ML estimates for real and hypothetical materials

We ran ML-r2SCAN meta-GGA on Ta3Hf/a-HfSiO4 (remark: a learned potential made the glass) and found that its rigid work of separation is 2.53 J m⁻².

We ran ML-r²SCANh on rhombohedral Mg3ZnSi3P6Te (#146) and found that its total (electronic + ionic) dielectric constant is 9.8.

We ran ML-r2SCAN meta-GGA on the (112) surface of Cs2Co3Se4 (Ibam) (from the bulk band edges) and found that its IP is 4.38 eV.

We ran ML-r2SCAN meta-GGA on cubic TaCo4Zn (#216) and found that its plasma energy ħω_p is 3.44 eV.

When monoclinic Mg2O3 (#15) is calculated with ML-r²SCAN+U, the compression modulus is 137 GPa.

We ran ML-RPBE on the (001) facet of monoclinic PtInSi2 (#10) and found that its adsorption energy of atomic hydrogen at the GGA-RPBE level is 0.00 eV.

We ran ML-r²SCAN+rVV10 on amorphous Nb59W15Cu14Zr12 oxide (remark: a learned potential made the glass) and found that its Young's modulus is 62 GPa.

We ran ML-r²SCAN+rVV10 on the (201) facet of tetragonal RhAu (#123) and found that its surface energy per unit area is 1.90 J m⁻².

When amorphous As19Sn42Se23Te16 is calculated with ML-r²SCAN+rVV10 (remark: a learned potential made the glass), the ΔE_f is -0.09 eV per atom.

When orthorhombic CuCdHfSe4 (#74) is calculated with ML-r2SCAN meta-GGA, the E_form is -0.87 eV per atom.

When cubic Ni2Sn4Te (#230) is calculated with ML-HSE06 hybrid DFT, the predicted band gap is 0.00 eV.

We ran ML-r2SCAN meta-GGA on a solid solution of gallium in tungsten at a temperature of 450 K and found that its free energy of grain boundary segregation is -1.02 eV.